{"formula": "ZnSr2O2BrCl", "sg": "No. 107", "xc": "ML-r²SCAN", "effective mass of a hole (m*_h) [m_0]": 0.8}
{"formula": "Bi10Tl7Sr7PSe3S28", "sg": "No. 1", "xc": "ML-r2SCAN+rVV10", "effective mass of a hole (m*_h) [m_0]": 1.1}